Estimates for ideal, clean interfaces

{"compound": "Be(0001) on TiSi2(111) (C54 structure)", "method": "ML-predicted r2SCAN+rVV10", "remark": "this method has passed no lab check, and failed one on pairs that react", "work of interfacial separation per unit area [J/m^2]": 1.94}